Estimates for ideal, clean interfaces

Formula, Functional, Remark, Work of separation [J/m²]
Fm-3m PtSn2(111) on R-3m RbSmS2(10-14), estimated r2SCAN+rVV10, this method failed a lab check: work of separation, 0.58
Fm-3m ThGe(100)/Pna21 BiInO3(110) interface, estimated r2SCAN+rVV10, this method failed a lab check: work of separation, 1.33
P63/mcm Zr5Al3C(0001)/R-3m RbLuSe2(0001) interface, estimated r2SCAN+rVV10, this method failed a lab check: work of separation, 0.64
P63/mmc Ti2GaN(0001) on P63/mcm Sc5Ge3(0001), estimated r2SCAN+rVV10, -, 3.56
F-43m ScPtSb(110)/Pm-3m SrTiO3(110) interface, estimated r2SCAN+rVV10, -, 1.22
P63/mmc Ho(10-10)/Pnma Cr3C(001) interface, estimated r2SCAN+rVV10, -, 3.94
F-43m ZnSe(100) on F-43m NbFeSb(100), estimated r2SCAN+rVV10, -, 1.75
P63/mmc PtSn(10-10)/P21/c Pt5Se4(001) interface, estimated r2SCAN+rVV10, -, 1.23
I4/mmm TiAl3(001)/P21/m ZrSe3(001) interface, estimated r2SCAN+rVV10, this method failed a lab check: work of separation, 1.67
Fm-3m TaN(100) on R-3m CuRhO2(01-12), estimated r2SCAN+rVV10, this method failed a lab check: work of separation, 2.93
Pm-3m BaNbO3(111)/Fm-3m Li2Se(111) interface, estimated r2SCAN+rVV10, this method failed a lab check: work of separation, 1.03
Pm-3n W(100)/Pm-3n V3Sb(100) interface, estimated r2SCAN+rVV10, -, 5.98
P41212 Ti5Si4(101)/F-43m CdTe(110) interface, estimated r2SCAN+rVV10, this method failed a lab check: work of separation, 1.53
Pnma Co2Si(001)/Cmc21 Si2N2O(010) interface, estimated r2SCAN+rVV10, this method failed a lab check: work of separation, 2.08